Q: What does ML-DFT-r2SCAN give for orthorhombic Y3ScO6 (Cmc2_1, No. 36) (at 300 K)?
A: The heat-capacity-weighted anharmonic phonon linewidth as a percentage of frequency is 2.30.

Task: estimate the ML-r2SCAN+rVV10 result for triclinic SrScRhS4 (P-1, No. 2) (at 300 K).
Answer: heat-capacity-weighted anharmonic phonon linewidth as a percentage of frequency 1.63

Task: estimate the ML-DFT-r2SCAN result for Ba2MgB6O12 (P-3) (at 300 K).
Answer: heat-capacity-weighted anharmonic phonon linewidth as a percentage of frequency 2.80

Q: What does ML-DFT-r2SCAN give for monoclinic Dy3Lu3Cu6I4O22 (C2, No. 5) (at 300 K)?
A: The heat-capacity-weighted anharmonic phonon linewidth as a percentage of frequency is 2.91.

Task: estimate the ML-r2SCAN+rVV10 result for PtSiO4 (C2/m) (at 300 K).
Answer: heat-capacity-weighted anharmonic phonon linewidth as a percentage of frequency 0.62

Q: What does ML-DFT-r2SCAN give for tetragonal BaGd2PtO5 (P4/mbm, No. 127) (at 300 K)?
A: The heat-capacity-weighted anharmonic phonon linewidth as a percentage of frequency is 3.02.

Task: estimate the ML-DFT-r2SCAN result for tetragonal Ag2ZnSiS4 (I-42m, No. 121) (at 300 K).
Answer: heat-capacity-weighted anharmonic phonon linewidth as a percentage of frequency 4.96

Q: What does ML-r2SCAN+U give for rhombohedral V5As5O16 (R-3m, No. 166) (at 300 K)?
A: The heat-capacity-weighted anharmonic phonon linewidth as a percentage of frequency is 1.74.

Q: What does ML-r2SCAN+rVV10 give for K2Mg3Ge2AsS11 (Pnc2) (at 300 K)?
A: The heat-capacity-weighted anharmonic phonon linewidth as a percentage of frequency is 4.25.

Q: What does ML-DFT-r2SCAN give for orthorhombic IrGeP (Pmn2_1, No. 31) (at 300 K)?
A: The heat-capacity-weighted anharmonic phonon linewidth as a percentage of frequency is 0.33.

Task: estimate the ML-r2SCAN+rVV10 result for monoclinic Cs4Cd5PdS8 (C2, No. 5) (at 300 K).
Answer: heat-capacity-weighted anharmonic phonon linewidth as a percentage of frequency 4.46

Task: estimate the ML-r2SCAN+rVV10 result for triclinic Si2SnSeO4 (P1, No. 1) (at 300 K).
Answer: heat-capacity-weighted anharmonic phonon linewidth as a percentage of frequency 2.49